ML estimates for known or invented materials

[ML-r²SCAN+rVV10] Cu(110) on an Er2O2Se(0001) substrate (remark: this method failed a lab check): W_sep = 1.21 J/m²
[ML-r²SCAN+rVV10] PbSe(110) on a KPrTe2(10-14) substrate (remark: this method failed a lab check): W_sep = 0.54 J/m²
[ML-r²SCAN+rVV10] SnTe(111) on an AgScSe2(0001) substrate, coincidence cell 2 (remark: this method failed a lab check): W_sep = 0.99 J/m²
[ML-r²SCAN+rVV10] P42/mnm TaO2(110) on Pnnm CaCl2(110) (remark: this method failed a lab check): W_sep = 0.88 J/m²
[ML-r²SCAN+rVV10] Ta2Se3(10-1) on a Pt6Si5(001) substrate (remark: this method failed a lab check): W_sep = 0.98 J/m²
[ML-r²SCAN+rVV10] Hf2Si(001) on an InN(11-20) substrate (remark: this method failed a lab check): W_sep = 4.04 J/m²
[ML-r²SCAN+rVV10] cubic SrZrO3(100) on a Si3Ge(112) [diamond structure (110)] substrate (remark: this method failed a lab check): W_sep = 1.40 J/m²
[ML-r²SCAN+rVV10] Ti3AlC2(0001) on a NaCl-type WN(100) substrate (remark: this method failed a lab check): W_sep = 4.44 J/m²
[ML-r²SCAN+rVV10] InSb(110) on a Bi2O2Se(101) substrate (remark: this method failed a lab check): W_sep = 0.41 J/m²
[ML-r²SCAN+rVV10] Pm-3m YAg(110) on P63/mmc Ru(0001), fit 3 (remark: this method failed a lab check): W_sep = 3.50 J/m²
[ML-r²SCAN+rVV10] F-43m AlSb(110) on F-43m Li2AgSb(110), fit 3 (remark: this method failed a lab check): W_sep = 1.20 J/m²
[ML-r²SCAN+rVV10] CdSnP2(100) on a CdCN2(01-12) substrate, coincidence cell 2 (remark: this method failed a lab check): W_sep = 0.49 J/m²